# Predictions of a model fitted to DFT for real and hypothetical materials (not calculations)

Si₄₈B₅₂ glass (at.%, mass density 2.318 g cm⁻³)
functional: ML-r2SCAN+rVV10
remark: a learned potential made the glass; the potential biases the coordination
mean coordination number: 5

amorphous Ge48Ga16Se36
functional: ML-r2SCAN+rVV10
remark: a learned potential made the glass
mean coordination number: 3

W₅₃B₄₇ glass
functional: ML-DFT-r2SCAN
remark: a learned potential made the glass
mean coordination number: 11

Co₄₈Cr₈Si₁₉B₂₅ glass
functional: ML-DFT-r2SCAN
remark: a learned potential made the glass
mean coordination number: 11

Ni₃₇Si₆₃ glass
functional: ML-DFT-r2SCAN
remark: a learned potential made the glass
mean coordination number: 9

non-crystalline Mo₈₇Li₈W₅
functional: ML-DFT-r2SCAN
remark: a learned potential made the glass
mean coordination number: 13

In₄₃Te₅₇ glass
functional: ML-r2SCAN+rVV10
remark: a learned potential made the glass
mean coordination number: 3

Sn₃₁Ga₂₂Te₄₇ glass
functional: ML-r2SCAN+rVV10
remark: a learned potential made the glass
mean coordination number: 3